ML estimates for possibly hypothetical materials (not first-principles results).

crystal	space group	case	functional	remark	(0/-1) charge transition level above the VBM [eV]
ZnAlSbTe	R3m	Fe on Zn's site	ML-r²SCAN+rVV10 with HSE06 band edges	further charges may be stable	1.3